Within ML-HSE06, hydrogen at an interstitial site in ScVO<sub>2</sub>(SeO<sub>3</sub>)<sub>2</sub> (P2<sub>1</sub>/c, No. 14) (remark: further charges may be stable) is found to have an ε(+/0) − E<sub>v</sub> of 1.70 eV. Mn on Mg's site in MgSn2O5 (Cmcm) was studied in ML-HSE06 (remark: further charges may be stable), where its ε(+/0) − E<sub>v</sub> equals 2.41 eV. Within ML-HSE06, substitutional yttrium on the copper site in La<sub>3</sub>Cu<sub>3</sub>Bi<sub>4</sub> (I-43d, No. 220) (remark: further charges may be stable) is found to have an ε(+/0) − E<sub>v</sub> of 0.47 eV. Within ML-HSE06, substitutional silicon on the gallium site in ordered In<sub>0.875</sub>Ga<sub>0.125</sub>P (F-43m, No. 216) (remark: further charges may be stable) is found to have an ε(+/0) − E<sub>v</sub> of 1.42 eV. Within ML-r2SCAN with HSE06 band edges, substitutional tungsten on the niobium site in Sr<sub>2</sub>GaNbO<sub>6</sub> (P-1, No. 2) (remark: further charges may be stable) is found to have an ε(+/0) − E<sub>v</sub> of 3.91 eV. Within ML-HSE06, substitutional niobium on the zirconium site in CsZrPS<sub>5</sub> (P-1, No. 2) (remark: further charges may be stable) is found to have an ε(+/0) − E<sub>v</sub> of 1.32 eV. Within ML-HSE06, a germanium-site vacancy in CdGeN<sub>2</sub> (Pna2<sub>1</sub>, No. 33) (remark: further charges may be stable) is found to have an ε(+/0) − E<sub>v</sub> of 1.91 eV. Substitutional ytterbium on the silver site in Ag<sub>2</sub>O (Pn-3m, No. 224) was studied in ML-r2SCAN with HSE06 band edges (remark: further charges may be stable), where its ε(+/0) − E<sub>v</sub> equals 1.08 eV. Within ML-DD-RSH-CAM, interstitial barium in Ba<sub>35</sub>BeO<sub>36</sub> (P3m1, No. 156) (remark: further charges may be stable) is found to have an ε(+/0) − E<sub>v</sub> of 4.72 eV. Substitutional tantalum on the titanium site in Ba<sub>2</sub>TiS<sub>4</sub> (Pnma, No. 62) was studied in ML-HSE06 (remark: further charges may be stable), where its ε(+/0) − E<sub>v</sub> equals 2.64 eV. A sulfur-on-cadmium antisite defect in ordered Cd<sub>0.5</sub>Zn<sub>0.5</sub>S (Pmc2<sub>1</sub>, No. 26) was studied in ML-r2SCAN with HSE06 band edges (remark: further charges may be stable), where its ε(+/0) − E<sub>v</sub> equals 0.68 eV. An oxygen-site vacancy in Co<sub>2</sub>PdMnO<sub>6</sub> (P2<sub>1</sub>/m, No. 11) was studied in ML-DD-RSH-CAM (remark: further charges may be stable), where its ε(+/0) − E<sub>v</sub> equals 0.96 eV. Hf on Er's site in Cs2NaErCl6 (Fm-3m) was studied in ML-HSE06 (remark: further charges may be stable; 4f levels left out), where its ε(+/0) − E<sub>v</sub> equals 4.69 eV. Within ML-r2SCAN with HSE06 band edges, a manganese-site vacancy in MnZn<sub>2</sub>Ga<sub>2</sub>P<sub>4</sub> (P222<sub>1</sub>, No. 17) (remark: further charges may be stable) is found to have an ε(+/0) − E<sub>v</sub> of 0.19 eV. Within ML-HSE06, substitutional chlorine on the selenium site in HfSe<sub>2</sub> (P-3m1, No. 164) (remark: further charges may be stable) is found to have an ε(+/0) − E<sub>v</sub> of 1.14 eV. A tin-site vacancy in SnTiO<sub>4</sub> (P-1, No. 2) was studied in ML-HSE06 (remark: further charges may be stable), where its ε(+/0) − E<sub>v</sub> equals 1.40 eV. Substitutional carbon on the oxygen site in Lu<sub>2</sub>O<sub>2</sub>(SeO<sub>4</sub>) (Ccce, No. 68) was studied in ML-HSE06 (remark: further charges may be stable), where its ε(+/0) − E<sub>v</sub> equals 2.97 eV. Substitutional oxygen on the arsenic site in CdAs<sub>2</sub> (I4<sub>1</sub>22, No. 98) was studied in ML-HSE06 (remark: further charges may be stable), where its ε(+/0) − E<sub>v</sub> equals 0.92 eV. Interstitial H in SrSnO3 (Pnma) was studied in ML-HSE06 (remark: further charges may be stable), where its ε(+/0) − E<sub>v</sub> equals 3.56 eV. Cs vacancy in CsNaRu2O8 (C2/m) was studied in ML-HSE06 (remark: further charges may be stable), where its ε(+/0) − E<sub>v</sub> equals 0.28 eV. Within ML-r2SCAN with HSE06 band edges, interstitial O in RbK4CuO2Se (P4/mmm) (remark: further charges may be stable) is found to have an ε(+/0) − E<sub>v</sub> of 0.19 eV. Within ML-DD-RSH-CAM, Ca on Bi's site in Ga3BiO6 (R-3) (remark: further charges may be stable) is found to have an ε(+/0) − E<sub>v</sub> of 0.77 eV. La on Al's site in Al4SiO8 (C2/m) was studied in ML-HSE06 (remark: further charges may be stable), where its ε(+/0) − E<sub>v</sub> equals 1.05 eV. Within ML-HSE06, interstitial oxygen in BaSiO<sub>3</sub> (P2<sub>1</sub>/c, No. 14) (remark: further charges may be stable) is found to have an ε(+/0) − E<sub>v</sub> of 0.96 eV. A germanium-on-phosphorus antisite defect in CdGeP<sub>2</sub> (I-42d, No. 122) was studied in ML-HSE06 (remark: further charges may be stable), where its ε(+/0) − E<sub>v</sub> equals 0.12 eV. N on Ge's site in MgGeN2 (Pna21) was studied in ML-r2SCAN with HSE06 band edges (remark: further charges may be stable), where its ε(+/0) − E<sub>v</sub> equals 1.88 eV. A silicon-site vacancy in ordered Sn<sub>0.25</sub>Si<sub>0.75</sub>O<sub>2</sub> (Immm, No. 71) was studied in ML-HSE06 (remark: further charges may be stable), where its ε(+/0) − E<sub>v</sub> equals 0.84 eV. Within ML-HSE06, substitutional gallium on the germanium site in FeSi<sub>4</sub>Ge<sub>4</sub> (P1, No. 1) (remark: further charges may be stable) is found to have an ε(+/0) − E<sub>v</sub> of 0.13 eV. Within ML-HSE06, substitutional nitrogen on the phosphorus site in MgCuP (Pnma, No. 62) (remark: further charges may be stable) is found to have an ε(+/0) − E<sub>v</sub> of 0.01 eV. Cadmium at an interstitial site in tetragonal β-Bi<sub>2</sub>O<sub>3</sub> was studied in ML-r2SCAN with HSE06 band edges (remark: further charges may be stable), where its ε(+/0) − E<sub>v</sub> equals 2.57 eV. Within ML-DD-RSH-CAM, substitutional indium on the cadmium site in Na<sub>6</sub>CdCl<sub>8</sub> (Fm-3m, No. 225) (remark: further charges may be stable) is found to have an ε(+/0) − E<sub>v</sub> of 5.43 eV. Within ML-DD-RSH-CAM, an indium-on-beryllium antisite defect in Be<sub>2</sub>InPN<sub>4</sub> (I-4, No. 82) (remark: further charges may be stable) is found to have an ε(+/0) − E<sub>v</sub> of 4.51 eV.